Predictions of a model fitted to DFT (not simulated directly).

compound & symmetry & system & theory & remark & result \\
\hline
monoclinic Al2MoO6 & P2/c, no. 13 & - & ML-r2SCAN & - & magnetic polarization J 0.005 T \\
tetragonal ordered Ta0.5Nb0.5Mn & P4/mmm, no. 123 & - & ML-r2SCAN & - & theoretical density 11.3 g/cm^3 \\
Pb (111)/lithium niobate-structured LiTaO3 (10−10) & - & - & ML-r2SCAN+rVV10 & this method failed a lab check & Young contact angle θY 102 ° \\
monoclinic Ba4Cl5N3O & P21/c, no. 14 & - & ML-r2SCAN with spin–orbit coupling & - & valence-band spin splitting 0.00 meV \\
CsFeSe2 & C2/c & - & ML-HSE06 & - & optical anisotropy Δn 0.481 \\
tetragonal Ga2TeSe2 & I41md, no. 109 & - & ML-r2SCAN with spin–orbit coupling & - & spin-splitting coefficient αVB 0.1116 eV Å \\
NiPt6Sn & I41/acd & - & ML-r2SCAN & - & formation energy with SOC -0.19 eV atom⁻¹ \\
tetragonal W2Co2Au & P4/mbm, no. 127 & - & ML-r2SCAN & - & T_MFA 373 K \\
orthorhombic Ba3Mg4Zr4ZnO16 & Amm2, no. 38 & - & ML-r2SCAN & - & lattice vibrational free energy at 200 K 49.5 meV per atom \\
orthorhombic K2AgSb & Cmcm, no. 63 & nickel incorporated on the silver sublattice, in the growth limit that most favours this defect & ML-r2SCAN+rVV10 with HSE06 band edges & further charges may be stable & defect formation energy of the +1 charge state for EF at the valence band edge 0.36 eV \\
GaPdCuAu & F-43m & - & ML-r2SCAN & - & longitudinal sound velocity 3.84 km/s \\
monoclinic Rh4BiSbTe2 & P2/m, no. 10 & - & ML-r2SCAN+rVV10 & - & RMS Fermi velocity 4.62 ×10⁵ m/s \\